RaSnO3 (space group I4/m) by ML-r2SCAN+rVV10 -> G 46.5 GPa
C8H9NO6 (space group No. 2) by ML-r2SCAN+rVV10 -> G 8.8 GPa
LaAg4IBr4 (space group P-1) by ML-r2SCAN+rVV10 -> G 6.3 GPa
Y2Sc2Ta2B5 (space group Amm2) by ML-PBEsol -> G 86 GPa
LaPd6Au (space group P4/mmm) by ML-PBEsol -> G 40.0 GPa
CrSb2Te4 (space group No. 12) by ML-r2SCAN -> G 12.2 GPa
Rh6PtGa (space group No. 12) by ML-r2SCAN -> G 112 GPa
ScZr3N4 (space group Pm-3m) by ML-r2SCAN -> G 173 GPa
K3Pd (space group No. 223) by ML-r2SCAN -> G 4.34 GPa
PdNb2Zn6 (space group P6/mmm) by ML-r2SCAN -> G 77 GPa
Mg2CaN2 (space group No. 162) by ML-r2SCAN -> G 75 GPa
Mg21Zn4Ga7Cu15Rh5 (space group No. 227) by ML-r2SCAN -> G 49 GPa
CoIrAl2 (space group No. 123) by ML-r2SCAN -> G 129 GPa
Cu2Ni5Ir (space group No. 139) by ML-r2SCAN -> G 91 GPa
Li2Pb(OH)6 (space group No. 14) by ML-r2SCAN -> G 23.5 GPa
Y3NbAgAu2In2 (space group No. 38) by ML-r2SCAN -> G 36.8 GPa
BaSr3Al8 (space group R3m) by ML-r2SCAN -> G 37.1 GPa
Mn2PdPtPb2S12 (space group No. 12) by ML-r2SCAN+rVV10 -> G 20.3 GPa
Sr5LaAg6 (space group No. 71) by ML-r2SCAN -> G 14.9 GPa
SrLaY2In4 (space group No. 166) by ML-r2SCAN -> G 21.6 GPa
C8H14CuN4O6 (space group No. 4) by ML-r2SCAN+rVV10 -> G 9.3 GPa
Tm2FeAs2 (space group No. 194) by ML-r2SCAN -> G 52 GPa
Pa2Mn2O7 (space group Fdd2) by ML-r2SCAN -> G 48.1 GPa
ZnB3N3Te (space group No. 147) by ML-r2SCAN -> G 42.8 GPa